Machine-learning estimates for known or invented materials.

Calculations on Cu2MnRuO4 [P-3m1] with ML-DFT (r2SCAN) yield an electron band mass of 3.1 m₀.
Calculations on Li7N2Br [P4_1, tetragonal] with ML-DFT (r2SCAN) yield an electron band mass of 0.41 m₀.
With ML-DFT (r2SCAN), we obtain for ordered Mg0.5Zn0.5S [P2_1, monoclinic] an electron band mass of 0.254 m₀.
Calculations on SrGaOsO5 [C2/c, monoclinic] with ML-DFT (r2SCAN) yield an electron band mass of 1.76 m₀.
With ML-r²SCAN+rVV10, we obtain for LaO(NO3) [Pcca] an electron band mass of 7.9 m₀.
Calculations on Cs4Bi2PdF12 [I41/amd] with ML-r²SCAN+U yield an electron band mass of 9.9 m₀.
With ML-r²SCAN+rVV10, we obtain for Rb6Tl9Bi10Cl45 [R-3c, rhombohedral] an electron band mass of 1.38 m₀.
Calculations on K2Pd3SnSe6 [R-3m] with ML-r²SCAN+rVV10 yield an electron band mass of 0.44 m₀.